formula, symmetry, system, theory, work function [eV]
Ti2YGe2, "I4/mmm, #139", (001) slab, ML-r²SCAN, 2.78
ZrCu3O4, "P1, #1", (203) slab, ML-r²SCAN, 4.86
Sc4Y2Ge3O2, "I4/mmm, #139", (001) slab, ML-r²SCAN, 2.66
Sn5Sc14Ge3, "R3, #146", (21-31) slab, ML-r²SCAN, 3.63
BiSn3Pt4Sr2, "P-4m2, #115", (112) slab, ML-r2SCAN+rVV10, 3.88
Ga6Ca7K4, "Im-3m, #229", (211) slab, ML-r²SCAN, 2.44
Ir4Co3VBa6, "P-4m2, #115", (101) slab, ML-r²SCAN, 2.18
W13Ga8Zn3Mn3, "P321, #150", (11-23) slab, ML-r²SCAN, 4.48